Estimates, from a fitted model

Table. ML-estimated static relative permittivity.
Ce0.23Tb0.77FeO3 | 26.6
Ba0.6Ca0.4CoP2O7 | 8.4
Zn0.97Cu0.03Cl2 | 5.5
Mg3Bi2O6 | 18.0
LaSr4B3O10 | 11.2
Pnma Ba0.4Sr0.6MnN3 | 16.1
W2CrLi2Se10 | 11.9
Ba2La0.8Nd0.2SbO6 | 20.3
orthorhombic NbTiHoO6 (Pbcn) | 25.1
Ru2Zr2Ba3O11 | 29.1
Al0.4Y0.6N | 20.1
Be4Ge2O9H2 | 5.9
NH4GaS2O8 | 6.4
cubic Cu1.656Ag0.144Se (Fm-3m) | 14.7
BeH2S2 | 4.88
ordered Zr0.6Ti0.4ZnO3 | 30.1